Estimated by a model fitted to DFT

HfO2 in Pca21, interstitial Cr next to interstitial Mn; ML-HSE06 hybrid DFT; pair binding energy ((Cr_i–Mn_i)′′ from Cr_i′ + Mn_i′, energy cost of separating the pair): 0.56 eV
4H-silicon carbide in P6_3mc, As_C–Li_i pair; ML-predicted HSE06 hybrid DFT; pair binding energy ((As_C–Li_i)^{×} from As_C^{•} + Li_i′, energy cost of separating the pair): 0.96 eV
cubic boron nitride, Al_B–F_N pair; surrogate HSE06 hybrid DFT (remark: shallow levels aren't counted); (0/+1) CTL below the CBM: 2.23 eV
alpha-alumina, Br_O–Ga_Al pair; surrogate HSE06 hybrid DFT; pair binding energy ((Br_O–Ga_Al)^{•••} from Br_O^{••} + Ga_Al^{•}, energy cost of separating the pair): 0.14 eV
wurtzite aluminum nitride in P6_3mc, S_N–Sn_Al pair; ML-estimated HSE06 hybrid DFT (remark: shallow levels aren't counted); (-1/0) CTL above the VBM: 5.41 eV
wurtzite GaN in P63mc, Ca on Ga's site next to interstitial N; ML-predicted HSE06 hybrid DFT (remark: shallow levels aren't counted); (0/+1) CTL above the VBM: 0.96 eV
CuAu-type GaInAs2, Mn_i–Ni_i pair, ordered arrangement of the alloy atoms; ML-estimated HSE06 hybrid DFT; pair binding energy ((Mn_i–Ni_i)^{×} from Mn_i^{×} + Ni_i^{×}, energy cost of separating the pair): 0.34 eV
beta-Si3N4 in P63/m, C on Si's site next to I on N's site; surrogate HSE06 hybrid DFT; pair binding energy ((C_Si–I_N)′′′′ from C_Si′′ + I_N′′, energy cost of separating the pair): 3.55 eV